| Compound | Method | Remark | Adhesion energy W<sub>ad</sub> (capped at twice the metal's surface energy) [J/m2] |
|---|---|---|---|
| Pt(001) on TiSi-ended Ti5Si3(10−11) (Mn5Si3 structure) | ML-r2SCAN+rVV10 | this method failed a lab check | 5 |
| Cu (111)/Zr-terminated orthorhombic perovskite-type SrZrO<sub>3</sub> (010) | ML-r2SCAN+rVV10 | this method failed a lab check | 1.1 |
| CuPd (110)/rutile-type RuO<sub>2</sub> (100) | ML-r2SCAN+rVV10 | this method failed a lab check | 1.8 |
| Pd (111)/rutile-type MgF<sub>2</sub> (101) | ML-r2SCAN+rVV10 | this method failed a lab check | 0.6 |
| TiAl (101)/ThH2-type Pt<sub>2</sub>Si (100) | ML-r2SCAN+rVV10 | this method failed a lab check | 3.8 |
| Rh (111)/Si-terminated X1 oxyorthosilicate-type La<sub>2</sub>SiO<sub>5</sub> (010) | ML-r2SCAN+rVV10 | this method failed a lab check | 1.1 |
| Au (001)/rock salt-type VC (110) | ML-r2SCAN+rVV10 | this method failed a lab check | 2.8 |
| NiAl (110)/molybdenum disilicide-type MoSi<sub>2</sub> (110) | ML-r2SCAN+rVV10 | this method failed a lab check | 3.4 |
| Rh (001)/Ti-terminated 211 MAX-type Ti<sub>2</sub>SC (0001) | ML-r2SCAN+rVV10 | this method failed a lab check | 6 |
| Pt (001)/BaO-terminated cubic perovskite-type BaTiO<sub>3</sub> (001) | ML-r2SCAN+rVV10 | this method failed a lab check | 1.0 |
| NiAl (110)/thortveitite-type Y<sub>2</sub>Si<sub>2</sub>O<sub>7</sub> (110) | ML-r2SCAN+rVV10 | this method failed a lab check | 0.9 |
| Pb (111)/S-terminated 211 MAX-type Ti<sub>2</sub>SC (0001) | ML-r2SCAN+rVV10 | this method failed a lab check | 0.9 |